# Values estimated by a neural network for real and hypothetical materials

Calculations on Ba$_{4}$SbPO [I4mm, tetragonal] with ML-r²SCAN+rVV10 and r²SCAN yield a m* (hole polaron) of 0.54 m0. With ML-r²SCAN+U, we obtain for the zinc iron oxide ZnFeO$_{2}$ [I4$_{1}$cd, tetragonal] a mass per unit volume of 5.35 g/cc.